Surrogate-model predictions

## R-3 MgTiO3(01-12) on top of Pnma NaMgF3(010)
ML-estimated r2SCAN+rVV10 results
work of separation: 1.6 J/m²

## Pm-3m SrHg(100) on top of I4/mmm Gd2BiO2(001)
ML-estimated r2SCAN+rVV10 results
work of separation: 2.56 J/m²